Machine-learning estimates for known or invented materials.

ML-r²SCAN predicts that cubic ordered RbMg0.5Hg0.5H3 (Fm-3m) has an electron band mass of 0.31 m0.
ML-r²SCAN gives monoclinic LaSc3Ge4O14 (112) (C2/m) an ionization energy of 6.85 eV.
ML-r²SCAN predicts that a-HfSiO4 with a NiNb metal gate (remark: a learned potential made the glass; this method failed a lab check) has an EWF of 4.19 eV.
ML-HSE predicts that Mg_{Cu} in tetragonal ordered CuIn0.5Al0.5S2 (I-4) (remark: further charges may be stable) has a (+1/0) level relative to the valence band maximum of 2.02 eV.
an ML model of a learned potential predicts that amorphous La74Au17Si9 oxide has a mass per unit volume of 5.68 g/cc.
ML-r2SCAN with HSE06 band edges predicts that Ti on Al's site in SrAl2(P2O7)2 (P-1) (remark: further charges may be stable) has a (+1/0) level relative to the valence band maximum of 3.82 eV.
ML-r²SCAN predicts that the dilute limit of Si doping in hexagonal silver (P6_3/mmc) has a solution energy relative to the elemental solute of 0.79 eV.
ML-r²SCAN gives cubic Cr2Fe (100) (Fd-3m) a vacuum work function of 4.09 eV.